{"compound": "FeAs3O8", "space_group": "P63mc", "method": "ML-DFT-r2SCAN", "mean phonon frequency [cm-1]": 397}
{"compound": "Ho2OSeF2", "space_group": "R-3m", "method": "ML-DFT-r2SCAN", "mean phonon frequency [cm-1]": 238}
{"compound": "SnAuCu", "space_group": "No. 139", "method": "ML-DFT-r2SCAN", "mean phonon frequency [cm-1]": 101}
{"compound": "Cs2NaMnC6S6", "space_group": "No. 14", "method": "ML-DFT-r2SCAN", "mean phonon frequency [cm-1]": 378}